- monolayer GaS on Hf(0001): ML-r2SCAN+rVV10 work per unit area to rigidly separate the interface 5.5 J/m2
- monolayer ZrS2 on Re(10-10): ML-r2SCAN+rVV10 work per unit area to rigidly separate the interface 2.7 J/m2
- Bi(01-12)/Sb2Te3 monolayer contact: ML-r2SCAN+rVV10 work per unit area to rigidly separate the interface 0.4 J/m2
- monolayer Bi2Te3 on W(111): ML-r2SCAN+rVV10 work per unit area to rigidly separate the interface 3.1 J/m2
- 1T-TaS2/MoTe2 monolayer contact: ML-r2SCAN+rVV10 work per unit area to rigidly separate the interface 0.3 J/m2
- Re(0001)/MoTe2 monolayer contact: ML-r2SCAN+rVV10 work per unit area to rigidly separate the interface 1.4 J/m2
- Cu(110)/ZrNCl monolayer contact: ML-r2SCAN+rVV10 work per unit area to rigidly separate the interface 0.5 J/m2
- monolayer HfS2 on Ta(110): ML-r2SCAN+rVV10 work per unit area to rigidly separate the interface 2.5 J/m2
- Ca2N/SnSe2 monolayer contact: ML-r2SCAN+rVV10 work per unit area to rigidly separate the interface 2.7 J/m2
- Ti(11-20)/MoS2 monolayer contact: ML-r2SCAN+rVV10 work per unit area to rigidly separate the interface 4.6 J/m2
- CoSi2(111)/PdS2 monolayer contact: ML-r2SCAN+rVV10 work per unit area to rigidly separate the interface 1.1 J/m2
- ZrSiS/GaTe monolayer contact: ML-r2SCAN+rVV10 work per unit area to rigidly separate the interface 0.3 J/m2
- monolayer WSe2 on Sb(0001): ML-r2SCAN+rVV10 work per unit area to rigidly separate the interface 0.3 J/m2
- Cu(100)/ZrNCl monolayer contact: ML-r2SCAN+rVV10 work per unit area to rigidly separate the interface 0.4 J/m2
- Pd(111)/Sb2Te3 monolayer contact: ML-r2SCAN+rVV10 work per unit area to rigidly separate the interface 1.9 J/m2
- TiN(100)/α-In2Se3 monolayer (octahedral In down) contact: ML-r2SCAN+rVV10 work per unit area to rigidly separate the interface 1.0 J/m2
- Pt(111)/h-BN monolayer contact: ML-r2SCAN+rVV10 work per unit area to rigidly separate the interface 0.5 J/m2
- PtTe/MoSSe monolayer (S side down) contact: ML-r2SCAN+rVV10 work per unit area to rigidly separate the interface 0.3 J/m2
- monolayer SnSe2 on Sb(01-12): ML-r2SCAN+rVV10 work per unit area to rigidly separate the interface 0.4 J/m2
- RhTe2/α-In2Se3 monolayer (tetrahedral In down) contact: ML-r2SCAN+rVV10 work per unit area to rigidly separate the interface 0.3 J/m2
- CoSi2(111)/WS2 monolayer contact: ML-r2SCAN+rVV10 work per unit area to rigidly separate the interface 0.4 J/m2
- Al(100)/ZrS3 monolayer contact: ML-r2SCAN+rVV10 work per unit area to rigidly separate the interface 0.7 J/m2
- Re(10-10)/MoS2 monolayer contact: ML-r2SCAN+rVV10 work per unit area to rigidly separate the interface 1.9 J/m2
- monolayer MoTe2 on TiSe2: ML-r2SCAN+rVV10 work per unit area to rigidly separate the interface 0.3 J/m2